Values estimated by a neural network for possibly hypothetical materials (not first-principles results).

SrMg3(P2O7)2 in P21/c, (11-1) slab; ML-r²SCAN; ionization potential (IP): 7.15 eV
NdAmS3 in Ibca, (111) slab; ML-r²SCAN (remark: 4f levels left out); ionization potential (IP): 5.17 eV
Zn2CaF6 in P21212, (010) slab; ML-r²SCAN; ionization potential (IP): 8.18 eV
NaBiO3 in R-3, (12-32) slab; ML-r²SCAN; ionization potential (IP): 6.45 eV
Ca6IrO12 in R-3, (11-20) slab; ML-GGA-PBEsol; ionization potential (IP): 4.29 eV
Ca2MgTeO6 in C2/m, (20-1) slab; ML-r2SCAN+rVV10; ionization potential (IP): 4.96 eV
MgCO3·5H2O in P-1, (010) slab; ML-r2SCAN+rVV10; ionization potential (IP): 6.17 eV
GaTi4PO12 in P2/m, (101) slab; ML-r²SCAN; ionization potential (IP): 7.81 eV